A fitted model's guesses for possibly hypothetical materials (not first-principles results)

K2Se2Sn (P21/c, no. 14), sodium atom occupying a tin lattice site (Na_Sn) | an ML model of the study of a defect (r²SCAN+rVV10, against HSE06's band edges, with one trapped carrier's self-interaction removed) (remark: further charges may be stable) | formation energy of the defect with the Fermi level at mid-gap, under growth conditions that favour it 0.53 eV
Nb2O8ZnZr (P2, no. 3), strontium atom occupying a zirconium lattice site (Sr_Zr), at the chemical potential limit most favorable to the defect | ML-r²SCAN with HSE06 band edges (remark: further charges may be stable) | defect formation energy E^f for a mid-gap Fermi level 2.03 eV